Surrogate-model predictions

L12 TmIn3(100)/orthorhombic YCuS2(100) junction / surrogate r2SCAN+rVV10 (remark: this method failed a lab check: work of separation) / work of separation: 1.04 J/m²
CaF2-type NiSi2(110)/tetragonal ZnSiAs2(110) junction / surrogate r2SCAN+rVV10 (remark: this method failed a lab check: work of separation) / work of separation: 1.53 J/m²
hexagonal NbSi2(0001)/hexagonal CdSe(0001)A junction / surrogate r2SCAN+rVV10 (remark: this method failed a lab check: work of separation) / work of separation: 1.06 J/m²
tetragonal Sn(110)/orthorhombic KO(111) junction / surrogate r2SCAN+rVV10 (remark: this method failed a lab check: work of separation) / work of separation: 0.41 J/m²
P6222 NbGe2(10-11) on Im-3m Li(100) / surrogate r2SCAN+rVV10 / work of separation: 2.18 J/m²
cubic Nb3Pt(100)/cubic LaPd3(111) junction / surrogate r2SCAN+rVV10 / work of separation: 3.39 J/m²
tetragonal FePt(001)/tetragonal Sn(110) junction / surrogate r2SCAN+rVV10 / work of separation: 2.96 J/m²
CsCl-type HoMg(110)/cubic CsPbF3(110) junction / surrogate r2SCAN+rVV10 (remark: this method failed a lab check: work of separation) / work of separation: 1.99 J/m²
P63/mmc Er(10-10) on Pnma PdSi(101) / surrogate r2SCAN+rVV10 / work of separation: 3.39 J/m²
cubic Si(100)/tetragonal CaHI(001) junction / surrogate r2SCAN+rVV10 / work of separation: 0.28 J/m²
P63/mmc PtSn(10-10) on Pm-3m TiRu(111) / surrogate r2SCAN+rVV10 / work of separation: 3.1 J/m²
orthorhombic AgCuS(010)/orthorhombic K2PtS2(011) junction / surrogate r2SCAN+rVV10 / work of separation: 0.37 J/m²